orthorhombic AlRuMn₂ (001) surface (Pmma); ML-DFT (PBEsol); work function 4.73 eV